Neural-network predictions for possibly hypothetical materials (not simulated directly)

When Ni_i in HgGaSbTe (R3m) is calculated with an ML model of the study of a defect (r2SCAN+rVV10, against HSE06's band edges) (remark: further charges may be stable), the formation energy of the defect with the Fermi level at mid-gap, under growth conditions that favour it is 1.8 eV.
We ran ML-r2SCAN with HSE06 band edges on La_Ba in 9R perovskite barium metasilicate (optimal growth conditions for forming the defect) (remark: further charges may be stable) and found that its energy of defect formation with the Fermi level at the gap centre is -0.8 eV.